Machine-learning estimates, not calculations

formula, method, remark, separation work [J m⁻²]
P6/mmm NbB2(0001) on Ibam SiS2(100), ML-predicted r2SCAN+rVV10, this method failed a lab check: work of separation, 2.19
Ni3Sn4(100) on top of Pd(110), ML-predicted r2SCAN+rVV10, -, 3.67